Machine-learning estimates, not calculations

We ran ML-estimated HSE06 on a complex of C replacing an O atom and a Si atom occupying a Hf site in HfSiO4 in I41/amd and found that its binding energy of the 0 complex is 2.01 eV.
We ran ML-estimated HSE06 on the Sn_Al-Ti_La pair in rhombohedral LaAlO3 and found that its E_B (neutral) is 0.81 eV.
We ran ML-HSE06 on the I_O-Sn_Ga complex in crystalline InGaZnO4, with Ga and Zn ordered in rows and found that its binding energy with pair and constituents neutral is -0.71 eV.
We ran ML-predicted HSE06 on a Mn interstitial beside S at a C site in C in Fd-3m (remark: shallow levels aren't counted) and found that its transition level above valence band (0/-1) is 4.75 eV.
We ran ML-r2SCAN on As migration by the interstitial mechanism in Al2O3 in C2/m (θ-phase, charge +1) and found that its long-range migration barrier is 0.5 eV.
We ran ML-estimated HSE06 on the nearest-neighbour pair of an extra H atom between lattice sites and the Cl-on-N substitution in hexagonal BN and found that its binding energy associated with Cl_N(+2) + H_i(+1) → Cl_N–H_i(+3) is -1.49 eV.
We ran surrogate HSE06 on substitutional sulfur on the oxygen sublattice paired with a hydrogen atom at an interstitial site in baddeleyite (ZrO2) and found that its binding energy in the neutral charge state is 0.34 eV.
We ran ML-HSE06 on a Li-for-Ga substitution neighboring vanadium in an interstitial position in zinc blende GaAs (remark: shallow levels aren't counted) and found that its charge-state transition level (+/0) referenced to the VBM is 0.09 eV.
We ran ML-r2SCAN on interstitial W, q = +3 in SiC (3C) and found that its activation energy for migration is 2.29 eV.
When an extra Be atom between lattice sites and Sr substituting for Mo side by side in bulk 2H-MoS2 is calculated with ML-predicted HSE06, the complex binding energy for total charge 0 is 2.05 eV.
When Mn on Al's site next to Y on Al's site in wurtzite AlN is calculated with estimated HSE06, the binding energy (positive if they attract) (Mn_Al(+2) + Y_Al(0) → Mn_Al–Y_Al(+2)) is 0.17 eV.
When substitutional S on the O site as a nearest neighbour of a single W atom replacing Cu in cuprite (Cu2O) is calculated with surrogate HSE06 (remark: shallow levels aren't counted), the 0/-1 ionization level above the VBM is 1.9 eV.
We ran ML-predicted HSE06 on the C_Te-Si_Te complex in zinc-blende ZnTe and found that its energy gain upon C_Te(0) + Si_Te(0) → C_Te–Si_Te(0) is 0.78 eV.
When the 1NN complex of one Au atom in place of a host Ge atom with the Si-on-Ge substitution in germanium is calculated with ML-estimated HSE06 (remark: shallow levels aren't counted), the 0/-1 charge-state transition energy above the VBM is 0.2 eV.
We ran ML-predicted HSE06 on the Be_i defect and C on the Si sublattice on neighbouring sites in silicon and found that its binding energy of the complex formed via C_Si(0) + Be_i(+1) → C_Si–Be_i(+1) is 0.37 eV.
When the 1NN complex of an interstitial N atom with La at a site normally held by Ce in ceria (CeO2) in Fm-3m is calculated with ML-estimated HSE06, the binding energy (attraction positive) for La_Ce(-1) + N_i(+1) → La_Ce–N_i(0) is 0.6 eV.
When the 1NN complex of interstitial Co with substitutional P on the N site in hexagonal GaN is calculated with surrogate HSE06 (remark: shallow levels aren't counted), the +2/+1 thermodynamic level (from VBM) is 1.44 eV.
When the Ag_Si-F_O complex in α-quartz SiO2 is calculated with ML-estimated HSE06, the binding energy, neutral complex from neutral partners is 6.75 eV.
We ran estimated HSE06 on the Mn interstitial in the 0 charge state in zinc-blende InP and found that its migration barrier is 0.66 eV.
We ran estimated HSE06 on a single C atom replacing Ge adjacent to F on the O sublattice in tetragonal GeO2 and found that its energy gain upon C_Ge(0) + F_O(+1) → C_Ge–F_O(+1) is 0.91 eV.
We ran estimated r2SCAN on interstitial Ti atoms in the +2 charge state in GaSb in F-43m (zinc-blende) and found that its activation energy for migration is 1.23 eV.
We ran estimated HSE06 on the 1NN complex of a single H interstitial with Ti occupying one Zn site in zinc-blende ZnS and found that its binding energy (positive if they attract) (Ti_Zn(+2) + H_i(+1) → Ti_Zn–H_i(+3)) is -0.86 eV.
When F substituting for P in the first coordination shell of I substituting for P in zinc-blende GaP is calculated with estimated HSE06 (remark: shallow levels aren't counted), the +4/+2 charge-state transition energy above the VBM is 0.21 eV.
When an extra O atom between lattice sites adjacent to the As_O substitutional defect in monoclinic Ga2O3 is calculated with ML-HSE06, the pair binding energy for a Fermi level at mid-gap is 1.92 eV.